Estimated by a model fitted to DFT

ML-r2SCAN+rVV10 run on MgGeO3(11-1) on HgF2(111) finished: W_sep = 1.29 J/m^2
ML-r2SCAN+rVV10 run on V3Sn(111) on RbTmS2(0001) (remark: this method failed a lab check: work of separation) finished: W_sep = 0.41 J/m^2
ML-r2SCAN+rVV10 run on YPd3(100) on NaCl(100) (remark: this method failed a lab check: work of separation) finished: W_sep = 1 J/m^2
ML-r2SCAN+rVV10 run on hexagonal NbN(10-10) on Si2N2O(100) (remark: this method failed a lab check: work of separation) finished: W_sep = 1.3 J/m^2
ML-r2SCAN+rVV10 run on Tc(10-10) on Mg3NF3(100) (remark: this method failed a lab check: work of separation) finished: W_sep = 1.97 J/m^2
ML-r2SCAN+rVV10 run on V(110) on Li3N(11-20) (remark: this method failed a lab check: work of separation) finished: W_sep = 2.89 J/m^2
ML-r2SCAN+rVV10 run on Pd4S(001) on ScPd3(110) finished: W_sep = 3.74 J/m^2
ML-r2SCAN+rVV10 run on Ca(111) on SrZrN2(10-14) (remark: this method failed a lab check: work of separation) finished: W_sep = 0.78 J/m^2